- Fr16NaLi7Tl8F48 (space group P4_2nm): ML-r²SCAN conduction-band effective mass 0.82 mₑ
- BaSr2MnTe4 (space group Cmcm): ML-r2SCAN+rVV10 conduction-band effective mass 0.56 mₑ
- Ca5Te4S (space group I-4m2): ML-r2SCAN+rVV10 conduction-band effective mass 0.60 mₑ
- BaMgBiF (space group P4/nmm): ML-r2SCAN+rVV10 conduction-band effective mass 0.35 mₑ
- Li3LuAs2 (space group P-3m1): ML-r²SCAN conduction-band effective mass 0.33 mₑ
- LiAgGa2Te4 (space group P1): ML-r²SCAN conduction-band effective mass 0.28 mₑ
- BiHfTaO6 (space group P-31c): ML-r²SCAN conduction-band effective mass 0.75 mₑ
- Fr2Rb3Mg5Cl15 (space group Pnn2): ML-r2SCAN+rVV10 conduction-band effective mass 0.42 mₑ
- Na3Li3Cr2F10 (space group Cm): ML-r²SCAN conduction-band effective mass 7.7 mₑ
- Mn2P5Au6O19 (space group C2/c): ML-r2SCAN+U conduction-band effective mass 2.41 mₑ
- Na2Ba4O5 (space group R-3m): ML-r2SCAN, without spin-orbit coupling, over all directions conduction-band effective mass 0.78 mₑ
- K4CoF6 (space group Cmcm): ML-r2SCAN+U conduction-band effective mass 18.9 mₑ